Values estimated by a neural network for known or invented materials.

ML-r2SCAN run on Y2Cu (C2/m) finished: interband ε2 at 1.5 eV = 21.4
ML-r2SCAN run on LuYN2 (R-3m), at 300 K finished: four-phonon percentage of the total scattering rate of heat-carrying phonons = 7.2